These calculated values have been blurred a little, so none is exact.

Using approximate HSE06, we find that the donor level (+/0) below E_c for Y at the Hf position complexed with Ga at the Hf position in HfO4Zr (Pc, ordered mixed crystal) (remark: the host may rearrange around Ga_Hf–Y_Hf(+1); the host may rearrange around Ga_Hf–Y_Hf(0)) is 4.65 eV.
For a vacancy of Si next to interstitial H in alpha-quartz SiO2 (P3221) (remark: v_Si–H_i(-3) may not be converged), the approximate HSE06 triple acceptor level (2-/3-) below E_c is 3.19 eV.
Density functional theory with approximate HSE06 puts the acceptor level (0/-) below E_c for Hf on Si's site next to a vacancy of Si in α-quartz SiO2 (P3221) (remark: the host may rearrange around Hf_Si–v_Si(-1); Hf_Si–v_Si can rearrange into a lower defect) at 5.6 eV.
The approximate HSE06 triple acceptor level (2-/3-) below E_c for Ti at the Hf position complexed with La at the Hf position in HfO4Zr (Pc, ordered mixed crystal) is about 0.0 eV.
If you need the double donor level (2+/+) below E_c for W at the Hf position complexed with S at the O position in baddeleyite-type HfO2 (remark: a level of S_O–W_Hf may be missing), approximate HSE06 gives 3.6 eV.
The value we adopt for the approximate HSE06 double donor level (2+/+) below E_c of Ti at the Zr position complexed with Mg at the Zr position in m-O2Zr (remark: the host may rearrange around Mg_Zr–Ti_Zr(+2); the host may rearrange around Mg_Zr–Ti_Zr(+1)) is about 4.79 eV.
Entry for Mg at the Ga position complexed with Mg at the Ga position in monoclinic Ga2O3: approximate HSE06 double acceptor level (-/2-) below E_c = about 3.38 eV.
The table lists the approximate HSE06 transition level (+/-) below E_c for a vacancy of O next to interstitial H in HfZrO4 (Pc, an ordered alloy) (remark: the atom fills the vacancy) as 0.27 eV.
Our approximate HSE06 estimate of the donor level (+/0) below E_c for Al on Sc's site next to a vacancy of Sc in cubic Sc2O3 (Ia-3) (remark: the host may rearrange around Al_Sc–v_Sc(+1)) is about 4.47 eV.
At the approximate PBE0 level, the double acceptor level (-/2-) below E_c for N at the O position complexed with Li at the Zn position in wurtzite OZn (remark: at or just beyond a band edge in HSE06) is about 0.41 eV.
For Mg at the Ga position complexed with Ge at the Ga position in monoclinic Ga2O3, the donor level (+/0) below E_c expected from approximate HSE06 is 3.7 eV.
Next is W at the Hf position complexed with Ca at the Hf position in monoclinic HfO2 (remark: the host may rearrange around Ca_Hf–W_Hf(+3); the host may rearrange around Ca_Hf–W_Hf(+2)), where approximate HSE06 puts the triple donor level (3+/2+) below E_c at about 5.0 eV.
The approximate HSE06 prediction for the double donor level (2+/+) below E_c of substitutional Se complexed with substitutional Se in diamond cubic Si is 1.00 eV.
According to approximate HSE06, the donor level (+/0) below E_c for a Cl interstitial complexed with substitutional S in diamond cubic Si (Fd-3m) equals about 0.43 eV.
Note that the approximate HSE06 transition level (+/-) below E_c for a Te vacancy complexed with Al at the Zn position in TeZn (F-43m) (remark: the host may rearrange around Al_Zn–v_Te(-1); Al_Zn–v_Te can rearrange into a lower defect) is 0.8 eV.
If approximate HSE06 is used for Be at the B position complexed with Be at the B position in hexagonal BN, the resulting double acceptor level (-/2-) below E_c is about 3.25 eV.
